{"compound": "rhombohedral Zn2ScAlS5 (zinc scandium aluminum sulfide)", "space_group": "R3m", "system": "S vacancy (VS), in the growth that favours it most", "method": "ML-r²SCAN+rVV10 with HSE06 band edges", "remark": "further charges may be stable", "defect formation enthalpy with the Fermi energy at midgap [eV]": 1.05}
{"compound": "YInO3", "space_group": "Cmc21", "system": "Pt on In's site, in the growth that favours it most", "method": "ML-r²SCAN+rVV10 with HSE06 band edges", "remark": "further charges may be stable", "defect formation enthalpy with the Fermi energy at midgap [eV]": 0.68}
{"compound": "hexagonal La3CuSnSe7 (lanthanum copper tin selenide)", "space_group": "P63", "system": "Cu-site Mg (MgCu), in the growth that favours it most", "method": "ML-r²SCAN+rVV10 with HSE06 band edges", "remark": "further charges may be stable", "defect formation enthalpy with the Fermi energy at midgap [eV]": 0.55}
{"compound": "Mg3RuI8", "space_group": "P63mc", "system": "Li on Mg's site", "method": "an ML model of the study of a defect (r²SCAN+rVV10, against HSE06's band edges)", "remark": "further charges may be stable", "defect formation energy at mid-gap under the most favorable growth conditions [eV]": -0.49}
{"compound": "InGa2AlO6", "space_group": "C2/c", "system": "interstitial Sr", "method": "an ML model of the study of a defect (r²SCAN, against HSE06's band edges)", "remark": "further charges may be stable", "defect formation energy at mid-gap under the most favorable growth conditions [eV]": 3.28}
{"compound": "trigonal CaZn2As2 (calcium zinc arsenide)", "space_group": "P-3m1", "system": "Ca-site Ag (AgCa), in the growth that favours it most", "method": "ML-r²SCAN with HSE06 band edges", "remark": "further charges may be stable", "defect formation enthalpy with the Fermi energy at midgap [eV]": -0.06}
{"compound": "topaz-type Al2GeO4F2", "system": "O-site Cl (ClO), in the growth that favours it most", "method": "ML-r²SCAN with HSE06 band edges", "remark": "further charges may be stable", "defect formation enthalpy with the Fermi energy at midgap [eV]": 2.31}
{"compound": "orthorhombic Ca5P2O2", "space_group": "Ima2", "system": "P vacancy (VP), in the growth that favours it most", "method": "ML-r²SCAN+rVV10 with HSE06 band edges", "remark": "further charges may be stable", "defect formation enthalpy with the Fermi energy at midgap [eV]": 0.38}
{"compound": "tetragonal CoZn2InS4 (cobalt zinc indium sulfide)", "space_group": "I-42m", "system": "S-site F (FS), in the growth that favours it most", "method": "ML-r²SCAN with HSE06 band edges", "remark": "further charges may be stable", "defect formation enthalpy with the Fermi energy at midgap [eV]": 1.29}
{"compound": "monoclinic CdSiAsP", "space_group": "Cc", "system": "Si-site B (BSi)", "method": "an ML model of the study of a defect (r²SCAN, against HSE06's band edges)", "remark": "further charges may be stable", "defect formation energy at mid-gap under the most favorable growth conditions [eV]": 1.28}
{"compound": "AgBiSe2", "space_group": "R-3m", "system": "N on Se's site, in the growth that favours it most", "method": "ML-r²SCAN with HSE06 band edges", "remark": "further charges may be stable", "defect formation enthalpy with the Fermi energy at midgap [eV]": 3.23}
{"compound": "SrMgCdSiP3", "space_group": "P1", "system": "Mg on Sr's site, in the growth that favours it most", "method": "ML-r²SCAN+rVV10 with HSE06 band edges", "remark": "further charges may be stable", "defect formation enthalpy with the Fermi energy at midgap [eV]": 0.72}
{"compound": "hexagonal ordered W0.5Mo0.5S2", "space_group": "P-6m2", "system": "S-site Cl (ClS), in the growth that favours it most", "method": "ML-r²SCAN+rVV10 with HSE06 band edges", "remark": "further charges may be stable", "defect formation enthalpy with the Fermi energy at midgap [eV]": 1.10}
{"compound": "Ba5Ta4O15", "space_group": "P-3m1", "system": "Br on O's site, in the growth that favours it most", "method": "ML-r²SCAN with HSE06 band edges", "remark": "further charges may be stable", "defect formation enthalpy with the Fermi energy at midgap [eV]": 0.90}
{"compound": "trigonal Ca4Sc2AlNO7", "space_group": "P31m", "system": "O-site Cl (ClO), in the growth that favours it most", "method": "ML-r²SCAN with HSE06 band edges", "remark": "further charges may be stable", "defect formation enthalpy with the Fermi energy at midgap [eV]": 0.86}
{"compound": "tetragonal ordered Mg0.5Hg0.5Te", "space_group": "I-42d", "system": "Mg-site Al (AlMg), in the growth that favours it most", "method": "ML-r²SCAN+rVV10 with HSE06 band edges", "remark": "further charges may be stable", "defect formation enthalpy with the Fermi energy at midgap [eV]": -0.07}